Zn3CrN4 (I-42m)
functional: ML-DFT (r2SCAN)
high-frequency dielectric constant ε∞: 8.9

F₂Mn (Pnma)
functional: ML-r²SCAN+U and HSE06
high-frequency dielectric constant ε∞: 2.40

AmLuO₆Ra₂ (Fm3̄m)
functional: ML-hybrid DFT (HSE06)
high-frequency dielectric constant ε∞: 4.47

Ga8Sc7BiAs8P8 (P1)
functional: ML-DFT (r2SCAN)
ε_elec from r2SCAN: 13.3

SnZrO3 (Pbam)
functional: ML-DFT (r2SCAN)
ε_elec from r2SCAN: 5.58

CaLiLaO3 (P213)
functional: ML-DFT (r2SCAN)
high-frequency dielectric constant ε∞: 3.85

CoFeOS₃Zn₂ (Imm2)
functional: ML-r²SCAN and PBEsol+U
high-frequency dielectric constant ε∞: 8.5

AtFr (P6₃mc)
functional: ML-DFT (r2SCAN)
high-frequency dielectric constant ε∞: 3.16

Ca₃MnO₈Sr₄ (R3̄m)
functional: ML-hybrid DFT (HSE06)
high-frequency dielectric constant ε∞: 3.51

AlFO (I4/m)
functional: ML-DFT (r2SCAN)
high-frequency dielectric constant ε∞: 2.23

CoO₆Sr₂Ta (C2/m)
functional: ML-r²SCAN+U and PBEsol+U
high-frequency dielectric constant ε∞: 6.34

Ag₃AsS₄ (I4̄2m)
functional: ML-hybrid DFT (HSE06)
high-frequency dielectric constant ε∞: 6.62